Machine-learning estimates for known or invented materials (not calculations)

When a dilute Pd solute in Mo [Im-3m] is calculated with ML-DFT-r2SCAN, the solution energy relative to the elemental solute is 0.95 eV.
We ran ML-r2SCAN with HSE06 band edges on N-site O in rocksalt-derived Mg<sub>2</sub>NbN<sub>3</sub> [C2/m] (remark: further charges may be stable) and found that its trap level E<sub>t</sub> − E<sub>v</sub> (+1/0) is 1.88 eV.
We ran ML-DFT-r2SCAN on MgLiBN [P-3m1] and found that its shear modulus G is 73 GPa.
When a ScSe(100) [Fm-3m]/CaF<sub>2</sub>(111) [Fm-3m] stack is calculated with ML-r2SCAN+rVV10 (remark: this method failed a lab check), the interface separation energy is 0.48 J/m2.
When the (001) face of ZnSb<sub>2</sub> [P4<sub>1</sub>2<sub>1</sub>2] is calculated with ML-DFT-r2SCAN, the ionization potential (IP) is 4.84 eV.
When ScAu<sub>7</sub>Zn<sub>5</sub> [Imm2] is calculated with ML-DFT-r2SCAN, the shear modulus G is 27.9 GPa.
We ran ML-r2SCAN with HSE06 band edges on Ti-site Ni in BaTiO<sub>3</sub> [C222<sub>1</sub>] (remark: further charges may be stable) and found that its trap level E<sub>t</sub> − E<sub>v</sub> (+1/0) is 0.71 eV.
We ran ML-GW (G0W0@r2SCAN) on Sr2CdWO6 [I4/m] and found that its predicted energy gap is 5.10 eV.
We ran ML-DD-RSH-CAM on O-site Cl in PtV<sub>2</sub>O<sub>6</sub> [Pmna] (remark: further charges may be stable) and found that its trap level E<sub>t</sub> − E<sub>v</sub> (0/-1) is 2.22 eV.
We ran ML-DFT-r2SCAN on Rb<sub>3</sub>LuNb<sub>2</sub>O<sub>8</sub> [P-3m1] and found that its ε<sub>s</sub> is 11.9.
When amorphous 62.1SiO<sub>2</sub>–28.3Sc<sub>2</sub>O<sub>3</sub>–9.7Ta<sub>2</sub>O<sub>5</sub> (mol%) is calculated with an ML model of a learned potential, the ρ<sub>mass</sub> is 3.67 g/cc.
When Hf(CO3)2 [P21/c] is calculated with ML-DFT-r2SCAN, the high-frequency dielectric constant is 3.06.
When Sr9Ca2MgRh2 [R-3m] is calculated with ML-DFT-r2SCAN, the bulk modulus is 17.5 GPa.
When Cu3Zn4Ga [Pmma] is calculated with ML-DFT-r2SCAN, the formation energy per atom is -0.06 eV/atom.
When a CuAl electrode on Al<sub>2</sub>O<sub>3</sub>, with 4.5 O/nm² at the interface is calculated with ML-DFT-r2SCAN (remark: a learned potential made the glass), the unrelaxed W<sub>sep</sub> is 3.16 J/m2.
We ran ML-HSE06 + spin-orbit coupling on In0.125Al0.6875Ga0.1875P0.625Sb0.375/GaAs0.8125Sb0.1875 on GaAs(001) (remark: this method failed a lab check) and found that its valence band step from GaAs<sub>0.8125</sub>Sb<sub>0.1875</sub> to In<sub>0.125</sub>Al<sub>0.6875</sub>Ga<sub>0.1875</sub>P<sub>0.625</sub>Sb<sub>0.375</sub> is -0.23 eV.
When C<sub>8</sub>H<sub>4</sub>Br<sub>2</sub>O<sub>2</sub> [C2/c] (at 300 K) is calculated with ML-DFT-r2SCAN, the lattice thermal conductivity κ<sub>l</sub> in the absence of isotopic disorder is 1.69 W/(m·K).
We ran ML-DFT (LDA) on O<sub>16</sub>P<sub>3</sub> [Pmn2<sub>1</sub>] and found that its bulk modulus is 23.7 GPa.
When Cs6Ca2MgMn3Cl18 [Fm-3m] is calculated with ML-r2SCAN+U+rVV10, the electron effective mass is 2.42 m_0.
We ran ML-r2SCAN with HSE06 band edges on AuPb2 on InGaAs2(110) (remark: this method failed a lab check) and found that its n-type Schottky barrier height is 0.11 eV.
We ran ML-r2SCAN with HSE06 band edges on the interface between ZrNi<sub>2</sub>Si<sub>2</sub> and α-Ga<sub>2</sub>O<sub>3</sub>(0001) (remark: this method failed a lab check) and found that its n-type Schottky barrier height is 0.21 eV.
When bilayer AcCuP2Se6 is calculated with ML-r2SCAN+rVV10 (remark: this method failed a lab check), the separation work is 0.269 J/m2.
When a crystalline NbW electrode on Al<sub>2</sub>O<sub>3</sub>, with 7 O/nm² at the interface is calculated with ML-DFT-r2SCAN (remark: a learned potential made the glass), the unrelaxed W<sub>sep</sub> is 1.92 J/m2.
We ran ML-HSE06 + spin-orbit coupling on GaN/Mg0.1875Cd0.25Zn0.5625O on GaN(0001) (remark: this method failed a lab check) and found that its valence band step from Mg<sub>0.1875</sub>Cd<sub>0.25</sub>Zn<sub>0.5625</sub>O to GaN is -0.02 eV.
When amorphous Hf68Si28Ti4 oxynitride with 10% N is calculated with ML-DFT-r2SCAN (remark: a learned potential made the glass), the predicted band gap E<sub>g</sub> including band-tail states is 3.09 eV.
When Ba<sub>2</sub>ZrO<sub>4</sub>(001) [I4/mmm] with a Nb<sub>3</sub>B<sub>2</sub>(110) [P4/mbm] overlayer is calculated with ML-r2SCAN+rVV10 with HSE06 band edges (remark: this method failed a lab check), the n-type Schottky barrier height is 0.44 eV.
We ran ML-DFT-r2SCAN on YAlF<sub>6</sub> [R3] and found that its shear modulus G is 23.3 GPa.
When MgTiF5 [C2/c] is calculated with ML-r2SCAN+U, the formation energy per atom is -3.72 eV/atom.
When the (10-17) face of BaV<sub>4</sub>Mn<sub>2</sub> [R-3m] is calculated with ML-DFT-r2SCAN, the E<sub>vac</sub> − E<sub>F</sub> is 2.93 eV.
We ran ML-r2SCAN+rVV10 on Tl<sub>2</sub>TiBr<sub>4</sub>F<sub>2</sub> [P-1] and found that its electron effective mass is 4.5 m_0.
We ran ML-r2SCAN+rVV10 on amorphous 86.9Y<sub>2</sub>O<sub>3</sub>-13.1SiO<sub>2</sub> (mol%) (remark: a learned potential made the glass) and found that its mass density ρ<sub>m</sub> is 4.99 g/cc.
We ran ML-r2SCAN+rVV10 on the (11-20) surface of Zn2TeSe [P3m1] (from the bulk band edges) and found that its ionization potential (IP) is 5.26 eV.